A fitted model's guesses for real and hypothetical materials:

With ML-r2SCAN+rVV10, we obtain for Co3O4(100) (Fd-3m) with a NdCd(100) (Pm-3m) overlayer (remark: this method failed a lab check) a work of interfacial separation of 5.30 J m⁻².